Predictions of a model fitted to DFT

Calculations on TiPbBa2O6 (010) in Pmc2_1, No. 26 with ML-r2SCAN meta-GGA yield a r2SCAN-calculated sulfur adsorption energy ΔE_S of 0.1 eV.